Estimated by a model fitted to DFT

ML-predicted HSE06 run on rhombohedral LaAlO3 in R-3c, indium-yttrium pair (In_Al–Y_La) finished: E_bind for In_Al^× + Y_La^× → (In_Al–Y_La)^× (positive = bound) = 0.06 eV
estimated HSE06 run on tetragonal SrTiO3, carbon-vacancy pair (C_Sr–V_O) finished: E_bind for Fermi level at the host's own trapped hole's level (positive = bound) = 0.35 eV
ML-predicted HSE06 run on zinc blende SiGe, tin-oxygen pair (Sn_Ge–O_i), alloy in an ordered configuration finished: E_bind for neutral defects (positive = bound) = 0.02 eV
ML-HSE06 run on 4H-SiC, iron-carbon pair (Fe_C–C_i) finished: E_bind for Fe_C^× + C_i^× → (Fe_C–C_i)^× (positive = bound) = 2.45 eV
surrogate HSE06 run on ferroelectric orthorhombic HfO2, fluorine-copper pair (F_O–Cu_i) finished: E_bind for F_O′ + Cu_i′ → (F_O–Cu_i)′′ (positive = bound) = 1.07 eV
surrogate HSE06 run on zinc blende GaSb, gallium-tantalum pair (Ga_Sb–Ta_Ga) finished: E_bind for neutral defects (positive = bound) = 0.47 eV
ML-predicted HSE06 run on theta-Al2O3, phosphorus-iron pair (P_Al–Fe_i) finished: E_bind for P_Al′′ + Fe_i^× → (P_Al–Fe_i)′′ (positive = bound) = 1.55 eV
ML-estimated HSE06 run on wurtzite BeO in P6_3mc, sulfur-tungsten pair (S_O–W_Be) finished: E_bind for neutral defects (positive = bound) = 1.02 eV